To the reader: each result here is what a machine-learned model estimates the named functional would give, not a calculation or measurement. Some random noise has been added.

For the Sb(0001)/W2B(101) (CuAl2 structure) stack with 1.83 ML of Cl between the layers (remark: not checked against measurements), we find the ML-predicted r2SCAN relaxed separation work to be about 0.1 J/m².
With the ML-predicted r2SCAN+rVV10 functional, the work of separation after relaxation for V2C(110) (ζ-Fe2N structure) covered first with 6.4e14 S atoms per square centimetre and then with TiN(001) (remark: this method has passed no lab check, and failed one on pairs that react) works out to about 1.1 J/m².
With the ML-predicted r2SCAN+rVV10 functional, the relaxed adhesion energy (work per area to split the interface, minimized over which surface keeps the impurity) for a layer of Au(111) on a substrate of Ta2Si(112) (CuAl2 structure) with 6.9 atoms of B per square nanometre sandwiched between them (remark: this method has passed no lab check, and failed one on pairs that react) works out to 2.6 J/m2.
The ML-predicted r2SCAN+rVV10 functional places the impurity-modified work of separation for an overlayer of Sn(100) on Ti-ended 312 MAX-type Ti3SiC2(0001) with O impurities at 1.2e15 cm⁻² at the buried interface (remark: this method has passed no lab check, and failed one on pairs that react) at 0.7 J/m².
ML-predicted r2SCAN | Ag(111) bonded to Ti-ended Mn5Si3-type Ti5Si3(0001) with O at a coverage of 0.86 ML in between (remark: not checked against measurements) | impurity-modified work of separation | about 0.6 J/m²
Result for TiN(001)/TaN(001) (rock salt structure) with Cl impurities at 9.1e14 cm⁻² between film and substrate (remark: this method has passed no lab check, and failed one on pairs that react), ML-predicted r2SCAN+rVV10 level, work of separation: about 1.8 J/m².
